Approximate values: calculated results with some random noise added.

Modelling a Σ13(510) GB in Cu (configuration 2) containing a monovacancy at the compressed site with approximate r2SCAN (VASP, on a learned potential's structure, cutoff ev: 450, mesh ang: 32), one finds that the ΔE$_{seg}$ per defect is about -1.80 eV.
At the approximate r²SCAN level, the E$_{seg}$ (from bulk Si) for Sb in place of Ge or Si at the interface of Si0.5Ge0.5 on Si(111) (0.65×10¹⁴ per cm²) (remark: the alloy is an ordered stand-in) is about 0.03 eV.
Here the E$_{seg}$ (from bulk Si) for the Si$_{0.5}$Ge$_{0.5}$/Si(111) heterojunction with Sb on an interfacial Ge or Si site (1.95×10¹⁴ per cm²) (remark: the alloy is an ordered stand-in) is given by approximate r²SCAN as about -0.01 eV.
Entry for palladium hopping between interstitial positions in wurtzite BeO (net charge 0): approximate r²SCAN upper-bound estimate of the three-dimensional migration energy barrier = 1.8 eV.
For S substituting for As at the In$_{0.25}$Ga$_{0.75}$As/GaAs(001) heterointerface (1.56×10¹⁴ per cm²), approximate r²SCAN gives the E(solute at interface) − E(solute in bulk GaAs) as -0.19 eV.
The conduction band offset of In$_{0.75}$Al$_{0.25}$P with respect to InP that approximate HSE06 with spin–orbit coupling assigns to the indium phosphide–InAlP (In fraction 0.75) heterointerface grown on InP(001) is 0.1 eV.
Here the conduction band offset of YOI with respect to LaOBr for a vertical yttrium oxyiodide/lanthanum oxybromide heterostructure of monolayers is given by approximate r2SCAN+rVV10 with HSE06 band edges as -0.19 eV.
We consider F on O's site next to a vacancy of Si in Si2N2O (Cmc21) (remark: the host may rearrange around F_O–v_Si(0); the host may rearrange around F_O(0); v_Si can rearrange into a lower defect), for which the approximate HSE E$_{b}$ (neutral defects, energy released on pairing) is 5.90 eV.
Approximate r2SCAN+rVV10 with HSE06 band edges puts the conduction band offset of KHoS$_{2}$ with respect to Ag$_{3}$PS$_{4}$ for rhombohedral KHoS$_{2}$(0001)/orthorhombic silver thiophosphate (100) (remark: 4f levels left out) at 1.69 eV.
With exchange and correlation described by approximate r2SCAN+rVV10 with HSE06 band edges, the conduction band offset of CdS with respect to AlInP$_{2}$ for hexagonal cadmium sulfide (11-20)/tetragonal AlInP$_{2}$(100) [zincblende (110)] is about -0.73 eV.
Density functional theory with approximate r2SCAN+rVV10 with HSE06 band edges puts the valence band offset of GeS with respect to CuBSe$_{2}$ for Pnma GeS(001) on I-42d CuBSe2(101) at -0.08 eV.
The short answer is that the approximate r2SCAN+rVV10 interface separation energy for a film of hexagonal niobium disilicide (0001) on hexagonal SrCuAs(0001) (remark: this method failed a lab check: work of separation) is 0.8 J/m^2.
With exchange and correlation described by approximate HSE, the E$_{b}$ (Si$_{Zr}^{•}$ + Ti$_{Zr}^{••}$ → (Si$_{Zr}$–Ti$_{Zr}$)$^{•••}$, energy released on pairing) for the titanium-silicon pair (Ti$_{Zr}$–Si$_{Zr}$) in baddeleyite (ZrO$_{2}$) (remark: the host may rearrange around Si_Zr–Ti_Zr(+3); the host may rearrange around Ti_Zr(+2)) is about 0.03 eV.
